Estimates for ideal, clean interfaces

1. Pb(001) on Li2O(111) (antifluorite structure): ML-estimated r2SCAN+rVV10 (remark: this method failed a lab check: a work of adhesion's change between two substrates) W_sep 0.34 J/m²
2. L10 NbIr(110)/tetragonal SnO2(100) junction: ML-estimated r2SCAN+rVV10 (remark: this method failed a lab check: work of separation) W_sep 3.14 J/m²